Estimates for ideal, clean interfaces

- Fd-3m Mg2GeO4(111) on R3m ZrCl2(0001): ML-r²SCAN+rVV10 separation work 0.3 J/m^2
- W5Si3 (110)/Pt (111) interface: ML-r²SCAN+rVV10 separation work 5.12 J/m^2